Surrogate-model predictions

Formula, Theory, Remark, Work of separation [J/m²]
cubic Pd16S7(110)/tetragonal Nb3B2(110) interface, ML-predicted r2SCAN+rVV10, -, 4.25
Tl(0001) on PtCoO2(01−12) (delafossite structure), ML-predicted r2SCAN+rVV10, "this method has passed no lab check, and failed one on pairs that react", 1.31
Pm-3m CsBr(110) on P41212 SiO2(100), ML-predicted r2SCAN+rVV10, -, 1.16
SrSnO3(001)–V(110) interface, ML-predicted r2SCAN+rVV10, this method failed a lab check: a work of adhesion's change between two substrates, 4.5
cubic CoSi(100)/cubic YMg(100) interface, ML-predicted r2SCAN+rVV10, -, 3.11
monoclinic TaSe3(001)/cubic BeS(110) interface, ML-predicted r2SCAN+rVV10, this method failed a lab check: work of separation, 0.33
fcc Ni(100)/tetragonal PdS(001) interface, ML-predicted r2SCAN+rVV10, this method failed a lab check: work of separation, 2.92
tetragonal VNi3(101)/rhombohedral NaYS2(0001) interface, ML-predicted r2SCAN+rVV10, this method failed a lab check: work of separation, 0.78
Pm-3m YPd3(100) on P-6m2 WC(10-10), ML-predicted r2SCAN+rVV10, -, 4
B2 YAg(110)/cementite-type Cr3C(010) interface, ML-predicted r2SCAN+rVV10, -, 3.53
Ru(0001) on NiGe(210) (MnP structure), ML-predicted r2SCAN+rVV10, "this method has passed no lab check, and failed one on pairs that react", 3.43
hexagonal Ti2AlC(0001)/cubic AlP(110) interface, ML-predicted r2SCAN+rVV10, this method failed a lab check: work of separation, 3.1
fcc Ni(100)/cubic Ta3Al2C(110) interface, ML-predicted r2SCAN+rVV10, -, 4.67
P21/m HfSe3(001) on Ibam SiS2(010), ML-predicted r2SCAN+rVV10, -, 0.21
hexagonal NbSi2(10-11)/cubic NiAl(110) interface, ML-predicted r2SCAN+rVV10, -, 3.17
Cu3Au(111) on ScN(001) (rock salt structure), ML-predicted r2SCAN+rVV10, this method failed its lab check, 1.45
tetragonal Nb5Si3(110)/fcc Co(100) interface, ML-predicted r2SCAN+rVV10, -, 4.47
F-43m NiMnSb(100) on P21/c Ag2SiS3(001), ML-predicted r2SCAN+rVV10, this method failed a lab check: work of separation, 1.52
trigonal Si3N4(10-10)/orthorhombic CaTiO3(001) interface, ML-predicted r2SCAN+rVV10, -, 3.32
cubic YSb(100)/orthorhombic NbB(111) interface, ML-predicted r2SCAN+rVV10, -, 2.32
enargite Cu3AsS4(010)/cubic SrF2(111) interface, ML-predicted r2SCAN+rVV10, -, 0.28
cubic Rb2PbCl6(111)/hexagonal CdSe(10-10) interface, ML-predicted r2SCAN+rVV10, -, 0.27
β′-TaRu(110)/zircon-type HfSiO4(101) interface, ML-predicted r2SCAN+rVV10, this method failed a lab check: work of separation, 2.21
bcc Mo(110)/cubic SrTiO3(100) interface, ML-predicted r2SCAN+rVV10, this method failed a lab check: work of separation, 2.17